ML-r2SCAN+rVV10 with HSE06 band edges predicts that TaN (100) [Fm-3m]/Y2S3 (10-1) [P21/m] (remark: this method failed a lab check) has a hole barrier height of 2.19 eV.

ML-r2SCAN+rVV10 with HSE06 band edges gives Fm-3m Cu(100) on R-3m B6P(10-11), fit 2 (remark: this method failed a lab check) a hole barrier height of 1.61 eV.

ML-r2SCAN+rVV10 with HSE06 band edges gives NbO (100) [Pm-3m]/Ba3As2O8 (01-12) [R-3m] (remark: this method failed a lab check) a hole barrier height of 4.86 eV.

ML-r2SCAN+rVV10 with HSE06 band edges predicts that PtGe2 (010) [Pnnm]/CsH (100) [Fm-3m] (remark: this method failed a lab check) has a hole barrier height of 2.01 eV.

ML-r2SCAN+rVV10 with HSE06 band edges gives Ag (100) [Fm-3m]/BeSe (110) [F-43m] (remark: this method failed a lab check) a hole barrier height of 1.88 eV.

ML-r2SCAN+rVV10 with HSE06 band edges gives R-3m PtCoO2(0001) on P-3m1 CaMg2As2(0001), fit 2 (remark: this method failed a lab check) a hole barrier height of 1.25 eV.

ML-r2SCAN+rVV10 with HSE06 band edges gives C (0001) [P63/mmc]/SrMg2As2 (10-11) [P-3m1] (remark: this method failed a lab check) a hole barrier height of -0.06 eV.

ML-r2SCAN+rVV10 with HSE06 band edges predicts that Nb (110) [Im-3m]/PbClF (001) [P4/nmm], coincidence cell 2 (remark: this method failed a lab check) has a hole barrier height of 3.44 eV.

ML-r2SCAN+rVV10 with HSE06 band edges gives NbN (100) [Fm-3m]/BaTiO3 (110) [P4mm] (remark: this method failed a lab check) a hole barrier height of 3.25 eV.

ML-r2SCAN+rVV10 with HSE06 band edges predicts that TaN (100) [Fm-3m]/LuNbO4 (110) [C2/c] (remark: this method failed a lab check) has a hole barrier height of 4.38 eV.

ML-r2SCAN+rVV10 with HSE06 band edges gives FeCo (110) [Pm-3m]/RbLaS2 (10-14) [R-3m] (remark: this method failed a lab check) a hole barrier height of 2.70 eV.

ML-r2SCAN+rVV10 with HSE06 band edges predicts that Pd2Si (11-21) [P-62m]/LiB3O5 (100) [Pna21] (remark: this method failed a lab check) has a hole barrier height of 4.97 eV.

ML-r2SCAN+rVV10 with HSE06 band edges predicts that P4/nmm CuMnAs(100) on Pmn21 Ag3PSe4(010) (remark: this method failed a lab check) has a hole barrier height of 0.78 eV.

ML-r2SCAN+rVV10 with HSE06 band edges gives ScAl3 (111) [Pm-3m]/GaS (0001) [P63/mmc] (remark: this method failed a lab check) a hole barrier height of 1.91 eV.

ML-r2SCAN+rVV10 with HSE06 band edges predicts that Cmcm FeAl6(001) on R-3 NiTiO3(0001) (remark: this method failed a lab check) has a hole barrier height of 3.43 eV.

ML-r2SCAN+rVV10 with HSE06 band edges gives ScPt3 (111) [Pm-3m]/Ba4Sb2O (001) [I4/mmm] (remark: this method failed a lab check) a hole barrier height of 0.73 eV.

ML-r2SCAN+rVV10 with HSE06 band edges predicts that TbZn (110) [Pm-3m]/NdAlO3 (11-20) [R-3c] (remark: this method failed a lab check; 4f levels left out) has a hole barrier height of 4.50 eV.

ML-r2SCAN+rVV10 with HSE06 band edges predicts that P63/mmc NiSb(10-11) on F-43m BeTe(110) (remark: this method failed a lab check) has a hole barrier height of 0.82 eV.

ML-r2SCAN+rVV10 with HSE06 band edges predicts that Al (111) [Fm-3m]/AuI (001) [P42/ncm] (remark: this method failed a lab check) has a hole barrier height of 0.87 eV.

ML-r2SCAN+rVV10 with HSE06 band edges predicts that TiAl (101) [P4/mmm]/CaGeN2 (110) [I-42d] (remark: this method failed a lab check) has a hole barrier height of 2.34 eV.

ML-r2SCAN+rVV10 with HSE06 band edges gives Pm-3m NiAl(110) on Pn-3m SiC2N4(100) (remark: this method failed a lab check) a hole barrier height of 2.43 eV.

ML-r2SCAN+rVV10 with HSE06 band edges predicts that NbN (10-10) [P-6m2]/SrIn2P2 (0001) [P63/mmc] (remark: this method failed a lab check) has a hole barrier height of 0.12 eV.

ML-r2SCAN+rVV10 with HSE06 band edges predicts that I41/amd Mo2N(001) on F-43m BeTe(110), fit 2 (remark: this method failed a lab check) has a hole barrier height of 1.03 eV.

ML-r2SCAN+rVV10 with HSE06 band edges predicts that Cu (110) [Fm-3m]/Sc2Te3 (001) [Fddd] (remark: this method failed a lab check) has a hole barrier height of 0.19 eV.